Values estimated by a neural network (not first-principles results):

With ML-r2SCAN with HSE06 band edges, we obtain for F on Se's site in Ga2GeSe [I-42d] (in the growth that favours it most) (remark: further charges may be stable) a defect formation energy at mid-gap of 1.74 eV. With ML-r2SCAN with HSE06 band edges, we obtain for a europium dopant on a lithium site in antifluorite Li2O (defect formation energy minimized over growth conditions) (remark: further charges may be stable) a defect formation energy at mid-gap of 2.41 eV. Calculations on a chromium dopant on a gallium site in AlGa3O6 [R-3, no. 148] (defect formation energy minimized over growth conditions) with ML-r2SCAN with HSE06 band edges (remark: further charges may be stable) yield a defect formation energy at mid-gap of 0.14 eV. With ML-r2SCAN with HSE06 band edges, we obtain for a selenium vacancy in BeGa6Hg2Se12 [P2_1, no. 4] (defect formation energy minimized over growth conditions) (remark: further charges may be stable) a defect formation energy at mid-gap of 1.30 eV. With an ML model of the study of a defect (r2SCAN+rVV10, against HSE06's band edges), we obtain for a silver interstitial in Na2NpRh2S6 [C2/m, no. 12] (remark: further charges may be stable) a defect formation energy for a midgap Fermi level, minimized over the allowed atomic chemical potentials of 0.88 eV. With an ML model of the study of a defect (r2SCAN+rVV10, against HSE06's band edges), we obtain for a hydrogen interstitial in Sb3TbTe6 [P2_1/m, no. 11] (remark: further charges may be stable) a defect formation energy for a midgap Fermi level, minimized over the allowed atomic chemical potentials of 1.50 eV. With an ML model of the study of a defect (r2SCAN+rVV10, against HSE06's band edges), we obtain for a ruthenium dopant on a vanadium site in O5V2 [P2_1/m, no. 11] (remark: further charges may be stable) a defect formation energy for a midgap Fermi level, minimized over the allowed atomic chemical potentials of 0.93 eV. Calculations on an arsenic dopant on an oxygen site in Al6Ca4O13 [I-43m, no. 217] (defect formation energy minimized over growth conditions) with ML-r2SCAN with HSE06 band edges (remark: further charges may be stable) yield a defect formation energy at mid-gap of 2.76 eV. With ML-r2SCAN with HSE06 band edges, we obtain for a lithium dopant on a magnesium site in As2CaMg2 [P-3m1, no. 164] (defect formation energy minimized over growth conditions) (remark: further charges may be stable) a defect formation energy at mid-gap of -0.22 eV. Calculations on a germanium dopant on a bismuth site in Bi2DyIO4 [P4/mmm, no. 123] (defect formation energy minimized over growth conditions) with ML-r2SCAN with HSE06 band edges (remark: further charges may be stable) yield a defect formation energy at mid-gap of 2.05 eV. Calculations on an aluminum dopant on a zinc site in AgInS5Zn3 [P1, no. 1] (defect formation energy minimized over growth conditions) with ML-r2SCAN with HSE06 band edges (remark: further charges may be stable) yield a defect formation energy at mid-gap of 0.04 eV. With ML-r2SCAN with HSE06 band edges, we obtain for N on Se's site in Rb3ZnSbSe [R3m] (in the growth that favours it most) (remark: further charges may be stable) a defect formation energy at mid-gap of 2.56 eV. Calculations on a silicon dopant on an aluminum site in AgAl3As2Se2 [P-4m2, no. 115] (defect formation energy minimized over growth conditions) with ML-r2SCAN with HSE06 band edges (remark: further charges may be stable) yield a defect formation energy at mid-gap of 0.72 eV. With ML-r2SCAN with HSE06 band edges, we obtain for a magnesium dopant on a gallium site in Ga7InO12 [P-1, no. 2] (defect formation energy minimized over growth conditions) (remark: further charges may be stable) a defect formation energy at mid-gap of 1.18 eV. Calculations on a lanthanum vacancy in La4Na4SeTe7 [Fd-3m, no. 227] (defect formation energy minimized over growth conditions) with ML-r2SCAN+rVV10 with HSE06 band edges (remark: further charges may be stable) yield a defect formation energy at mid-gap of 2.22 eV. Calculations on a selenium vacancy in Cd2SeTe2Zn [F222, no. 22] (defect formation energy minimized over growth conditions) with ML-r2SCAN+rVV10 with HSE06 band edges (remark: further charges may be stable) yield a defect formation energy at mid-gap of 1.54 eV. Calculations on a cobalt dopant on an indium site in CuInS4Zn2 [I-42m, no. 121] with an ML model of the study of a defect (r2SCAN, against HSE06's band edges) (remark: further charges may be stable) yield a defect formation energy for a midgap Fermi level, minimized over the allowed atomic chemical potentials of 0.20 eV. With ML-r2SCAN+rVV10 with HSE06 band edges, we obtain for antisite sulfur on the gadolinium sublattice in GaGdS3 [P2_1/m, no. 11] (defect formation energy minimized over growth conditions) (remark: further charges may be stable) a defect formation energy at mid-gap of 1.36 eV. Calculations on a chlorine dopant on an oxygen site in LaO4V [P2_1/c, no. 14] (defect formation energy minimized over growth conditions) with ML-r2SCAN with HSE06 band edges (remark: further charges may be stable) yield a defect formation energy at mid-gap of 0.88 eV. Calculations on a thallium dopant on a calcium site in Au2CaO4 [I4_1/a, no. 88] with an ML model of the study of a defect (r2SCAN, against HSE06's band edges) (remark: further charges may be stable) yield a defect formation energy for a midgap Fermi level, minimized over the allowed atomic chemical potentials of 0.98 eV. Calculations on an oxygen dopant on a sulfur site in Be2CuGaS4 [I-42m, no. 121] with an ML model of the study of a defect (r2SCAN, against HSE06's band edges) (remark: further charges may be stable) yield a defect formation energy for a midgap Fermi level, minimized over the allowed atomic chemical potentials of 1.71 eV. With ML-r2SCAN with HSE06 band edges, we obtain for a lithium dopant on a strontium site in In2O5Sr2 [C2/m, no. 12] (defect formation energy minimized over growth conditions) (remark: further charges may be stable) a defect formation energy at mid-gap of 0.92 eV. With ML-r2SCAN with HSE06 band edges, we obtain for a potassium dopant on a barium site in Ba5SSe4 [R3m, no. 160] (defect formation energy minimized over growth conditions) (remark: further charges may be stable) a defect formation energy at mid-gap of -0.03 eV. With an ML model of the study of a defect (r2SCAN+rVV10, against HSE06's band edges), we obtain for a rhodium dopant on a tellurium site in Be4CdTe5 [I-4m2, no. 119] (remark: further charges may be stable) a defect formation energy for a midgap Fermi level, minimized over the allowed atomic chemical potentials of 2.13 eV.